# Predictions of a model fitted to DFT for possibly hypothetical materials

ZrSi2(021)/CuGaSe2(101) stack
functional: ML-r2SCAN+rVV10
remark: this method failed a lab check
work of separation: 1.14 J m-2

PtGe(001)/Ni3Sn4(100) stack, lattice match 4
functional: ML-r2SCAN+rVV10
remark: this method failed a lab check
work of separation: 2.51 J m-2

BaMg2P2(0001)/SrCuAs(0001) stack
functional: ML-r2SCAN+rVV10
remark: this method failed a lab check
work of separation: 0.98 J m-2

Nd(0001)/Pd2Ge(11-21) stack
functional: ML-r2SCAN+rVV10
remark: this method failed a lab check
work of separation: 3.07 J m-2